Estimates, from a fitted model

For each compound: ML-estimated a lattice parameter [nm]; ML-estimated melting temperature [kelvin]
YbSNi (P-62m), 0.5025, 1600
RbSb13 (Fm-3c), 1.061, 690
Ni5GaZr4 (P4/mmm), 0.6248, 1500
LiHPd3 (Pm-3m), 0.3721, 1200
GaSiSe3 (P-31m), 0.6261, 1000
rubidium silver selenide (RbAgSe) (P4/nmm), 0.4599, 1100
zinc mercury sulfide (Zn0.02Hg0.98S) (F-43m), 0.6297, 1000
SeMn4P12 (Im-3), 0.792, 1400